cadmium (0001) bonded to thortveitite-structured scandium disilicate (110) by ML-r2SCAN+rVV10 with HSE06 band edges → n-type Schottky barrier height 1.62 eV
β-Al0.75In0.25GaO3/β-(Al0.75Ga0.25)2O3 interface on a (−201) β-AlIn0.25Ga0.75O3 substrate by an ML model of a dielectric-dependent hybrid+SOC (remark: this method failed a lab check) → valence band offset of the first layer with respect to the second layer 0.45 eV
monolayer α-In2Se3 (octahedral indium down) on an iridium (100) electrode by ML-r2SCAN+rVV10 with HSE06 band edges (remark: this method failed a lab check) → n-type Schottky barrier height 0.00 eV
monolayer gallium telluride on a chromium (100) electrode by ML-r2SCAN+rVV10 with HSE06 band edges (remark: this method failed a lab check) → n-type Schottky barrier height 1.05 eV
aluminum phosphide (110) (F-43m) contacted by tungsten diphosphide (010) (Cmc21) by ML-r2SCAN+rVV10 with HSE06 band edges (remark: this method failed a lab check) → n-type Schottky barrier height 0.70 eV
Pnma Ni2Si(101) on P21/c Tb2PdO5(100) by ML-r2SCAN+rVV10 with HSE06 band edges (remark: this method failed a lab check; 4f levels left out) → n-type Schottky barrier height 0.54 eV
Ce2BiN [#129], (001) surface plane by ML-r²SCAN → surface energy γ 0.46 J/m²
Cmc21 Si2N2O(110) on Im-3m Mo(110) by ML-r2SCAN+rVV10 (remark: this method failed a lab check) → work of separation 2.65 J/m²